Surrogate-model predictions

At the ML-estimated r2SCAN+rVV10 level, WTe$_2$(001) [Pmn2$_1$]/ThGe(100) [Fm$\bar{3}$m] shows a work of separation of 0.76 J/m².
According to ML-estimated r2SCAN+rVV10, Mo$_3$Ge(100) [Pm$\bar{3}$n]/Ca$_4$P$_2$O(001) [I4/mmm] (remark: this method failed a lab check: work of separation) has a work of separation of 1.84 J/m².
At the ML-estimated r2SCAN+rVV10 level, V$_3$B$_4$(001) [Immm]/NbO(100) [Pm$\bar{3}$m] shows a work of separation of 6.77 J/m².
At the ML-estimated r2SCAN+rVV10 level, ZrNi$_3$(10$\bar{1}$0) [P6$_3$/mmc]/Cu$_3$Al(001) [Pmmn] shows a work of separation of 4.29 J/m².
According to ML-estimated r2SCAN+rVV10, Na(111) [Im$\bar{3}$m]/PtS(110) [P4$_2$/mmc] (remark: this method failed a lab check: work of separation) has a work of separation of 1.86 J/m².
At the ML-estimated r2SCAN+rVV10 level, Ba$_2$HfS$_4$(110) [I4/mmm]/SrMg$_2$As$_2$(10$\bar{1}$1) [P$\bar{3}$m1] shows a work of separation of 0.75 J/m².
At the ML-estimated r2SCAN+rVV10 level, Bi$_2$Ru$_2$O$_7$(111) [Fd$\bar{3}$m]/InSe(0001) [P6$_3$/mmc] (remark: this method failed a lab check: work of separation) shows a work of separation of 0.42 J/m².
At the ML-estimated r2SCAN+rVV10 level, Ni$_3$Si(110) [Pm$\bar{3}$m]/Zn$_2$SnO$_4$(010) [Imma] [spinel (110)] (remark: this method failed a lab check: work of separation) shows a work of separation of 2.96 J/m².
According to ML-estimated r2SCAN+rVV10, K$_2$PdCl$_6$(111) [Fm$\bar{3}$m]/MoS$_2$(0001) [P6$_3$/mmc] has a work of separation of 0.24 J/m².
According to ML-estimated r2SCAN+rVV10, HoTl(100) [Pm$\bar{3}$m]/ZnTiO$_3$(10$\bar{1}$4) [R$\bar{3}$] (remark: this method failed a lab check: work of separation) has a work of separation of 2.91 J/m².
According to ML-estimated r2SCAN+rVV10, NiB(111) [Cmcm]/Sb(0001) [R$\bar{3}$m] has a work of separation of 1.04 J/m².
According to ML-estimated r2SCAN+rVV10, NbN(10$\bar{1}$0) [P$\bar{6}$m2]/YAg(110) [Pm$\bar{3}$m] has a work of separation of 2.63 J/m².